AgGa2In5Te8Se3 (C2/c, monoclinic)
functional: ML-r2SCAN and r2SCAN+rVV10
clamped-ion dielectric permittivity ε(∞): 8.4

BeInAlTe4 (I-4)
functional: ML-HSE06
clamped-ion dielectric permittivity ε(∞): 7.72

NaIO4 (I41/a, tetragonal)
functional: ML-HSE06
clamped-ion dielectric permittivity ε(∞): 2.79

SnGa3MgP5 (C2221, orthorhombic)
functional: ML-r2SCANh
clamped-ion dielectric permittivity ε(∞): 8.6